Estimates for ideal, clean interfaces

formula, method, remark, result
TaNi2(112)/KI(100) interface, ML-estimated r2SCAN+rVV10, this method failed a lab check: work of separation, separation work 0.55 J/m2
Ti5Se4(100)/LaBi(100) interface, ML-estimated r2SCAN+rVV10, -, separation work 0.52 J/m2
ScNi2(111)/Ga(111) interface, ML-estimated r2SCAN+rVV10, -, separation work 3.4 J/m2
Co2Si(001)/TiSi(001) interface, ML-estimated r2SCAN+rVV10, -, separation work 3.47 J/m2
Cu3Au(110)/Ag2O(110) interface, ML-estimated r2SCAN+rVV10, this method failed a lab check: work of separation, separation work 2.46 J/m2
V3B4(112)/Ru2Si(100) interface, ML-estimated r2SCAN+rVV10, -, separation work 5.41 J/m2
LuTaO4(11-1)/InTaO4(010) interface, ML-estimated r2SCAN+rVV10, -, separation work 0.87 J/m2
Na(100)/orthorhombic SrZrO3(010) interface, ML-estimated r2SCAN+rVV10, this method failed a lab check: work of separation, separation work 0.95 J/m2
Na2S(111)/MgBr2(0001) interface, ML-estimated r2SCAN+rVV10, -, separation work 0.19 J/m2
K(110) in contact with B-ended aluminium diboride-type ScB2(0001), ML-estimated r2SCAN+rVV10, "this method has passed no lab check, and failed one on pairs that react", ideal work of separation (W_sep) 1.82 J/m2
Al(100)/CuRhO2(01-12) interface, ML-estimated r2SCAN+rVV10, this method failed a lab check: work of separation, separation work 2.83 J/m2
bcc W(100)/Li2S(110) interface, ML-estimated r2SCAN+rVV10, this method failed a lab check: work of separation, separation work 1.43 J/m2
Ir2Si(100)/ZrAl3(001) interface, ML-estimated r2SCAN+rVV10, -, separation work 5.28 J/m2
trigonal SiO2(10-11)/CsAu(110) interface, ML-estimated r2SCAN+rVV10, -, separation work 0.76 J/m2
hexagonal MoS2(0001)/NdAlO3(01-12) interface, ML-estimated r2SCAN+rVV10, -, separation work 0.59 J/m2
Mo3Al2C(100)/Nb2Se(001) interface, ML-estimated r2SCAN+rVV10, -, separation work 2.44 J/m2
Re(0001)/TcP3(100) interface, ML-estimated r2SCAN+rVV10, this method failed a lab check: work of separation, separation work 3.61 J/m2
HgCdTe2(100) [zincblende (110)]/Mg2Ge(110) interface, ML-estimated r2SCAN+rVV10, -, separation work 1.33 J/m2
Cr3C2(001)/BaZrO3(110) interface, ML-estimated r2SCAN+rVV10, this method failed a lab check: work of separation, separation work 1.8 J/m2
GeSe(100)/Tb2O2Te(101) interface, ML-estimated r2SCAN+rVV10, -, separation work 0.66 J/m2
WTe2(001)/MoGe2(001) interface, ML-estimated r2SCAN+rVV10, -, separation work 1.32 J/m2
ZrSi(010)/Cu2SiSe3(010) interface, ML-estimated r2SCAN+rVV10, this method failed a lab check: work of separation, separation work 1.14 J/m2
hexagonal C(0001)/NaNO3(0001) interface, ML-estimated r2SCAN+rVV10, this method failed a lab check: work of separation, separation work 0.22 J/m2
NdB3O6(10-1)/orthorhombic CsPbBr3(010) interface, ML-estimated r2SCAN+rVV10, -, separation work 0.54 J/m2